Approximate values: calculated results with some random noise added.

For a chalcopyrite AgGaTe2(101)/orthorhombic RuP2(010) stack, approximate r2SCAN+rVV10 with HSE06 band edges gives the conduction-band edge of the film above that of the substrate as about 0.8 eV.
The value we adopt for the approximate r2SCAN+rVV10 with HSE06 band edges conduction-band edge of the film above that of the substrate of Pnma LaInO3(110) on Pbcm CaNb2O4(010) is about -0.58 eV.
Modelling a rhombohedral Sb2Te3(0001)/scheelite-type CaWO4(001) stack with approximate r2SCAN+rVV10 with HSE06 band edges, one finds that the conduction-band edge of the film above that of the substrate is -2.08 eV.
Entry for P4/nmm ThOSe(001) on P-3m1 BaMg2Sb2(0001): approximate r2SCAN+rVV10 with HSE06 band edges conduction-band edge of the film above that of the substrate = about -0.73 eV.
With exchange and correlation described by approximate r2SCAN+rVV10 with HSE06 band edges, the conduction-band edge of the film above that of the substrate for a cubic SrCl2(110)/orthorhombic SrN6(011) stack is about 0.6 eV.
With exchange and correlation described by approximate r2SCAN+rVV10 with HSE06 band edges, the conduction-band edge of the film above that of the substrate for P63/mmc WSe2(0001) on Pbcn MgTe2O5(110) is about -0.34 eV.
The approximate r2SCAN+rVV10 with HSE06 band edges result for the conduction-band edge of the film above that of the substrate of a trigonal GaPO4(10-12)/monoclinic La2SiO5(010) stack is -1.91 eV.
Approximate r2SCAN+rVV10 with HSE06 band edges puts the conduction-band edge of the film above that of the substrate for I-42m Cu2ZnSiTe4(110) on P4mm BaTiO3(100) at about 0.57 eV.
For the conduction-band edge of the film above that of the substrate of a tetragonal AlGaAs2(100) [zincblende (110)]/orthorhombic Au2O3(110) stack, approximate r2SCAN+rVV10 with HSE06 band edges yields -0.2 eV.
Next is a cubic GaSb(100)/tetragonal SrS2(001) stack, where approximate r2SCAN+rVV10 with HSE06 band edges puts the conduction-band edge of the film above that of the substrate at -1.00 eV.
The approximate r2SCAN+rVV10 with HSE06 band edges result for the conduction-band edge of the film above that of the substrate of a cubic LaP(100)/hexagonal AlN(10-10) stack is about -3.31 eV.
